Machine-learning estimates for materials that may not exist (not calculations):

With ML-DFT-r2SCAN, we obtain for trigonal O2MgAu3 (space group P-3m1, No. 164) a C13 of 97 GPa.